amorphous 45SiO2·37SrO·18TiO2 | ML-DFT-r2SCAN (remark: a learned potential made the glass) | predicted band gap including tail states 3.43 eV
a-Al0.68Si0.32O0.936N0.482 | ML-DFT-HSE06 (remark: a learned potential made the glass) | predicted band gap including tail states 4.21 eV
amorphous Si57Ta43 oxynitride with 37% N | ML-DFT-r2SCAN (remark: a learned potential made the glass) | predicted band gap including tail states 2.39 eV
a-Si0.72Y0.16La0.12O1.009N0.567 | ML-DFT-HSE06 (remark: a learned potential made the glass) | predicted band gap including tail states 4.46 eV
a-Ca0.64Si0.36O0.989N0.247 | ML-DFT-r2SCAN (remark: a learned potential made the glass) | predicted band gap including tail states 3.03 eV
amorphous Si44Ta31Cu25 oxide | ML-DFT-r2SCAN (remark: a learned potential made the glass) | predicted band gap including tail states 3.40 eV
amorphous Ge47S46Te7 | ML-r²SCAN+D3 (remark: a learned potential made the glass) | predicted Eg excluding tail states 1.63 eV
amorphous 36.5SiO2·30.2SrO·29.2TiO2·4.2Al2O3 | ML-DFT-HSE06 (remark: a learned potential made the glass) | predicted band gap including tail states 4.67 eV
amorphous 69.3SiO2·19.6Y2O3·11.1Al2O3 | ML-DFT-r2SCAN (remark: a learned potential made the glass) | predicted band gap including tail states 4.66 eV
a-Ga7Ge6S87 | ML-DFT-HSE06 (remark: a learned potential made the glass) | predicted Eg excluding tail states 2.78 eV
amorphous La42Sr38Si20 oxide | ML-DFT-r2SCAN (remark: a learned potential made the glass) | predicted band gap including tail states 3.81 eV
amorphous Sr40Al36Se24 oxide | ML-DFT-HSE06 (remark: a learned potential made the glass) | predicted band gap including tail states 4.75 eV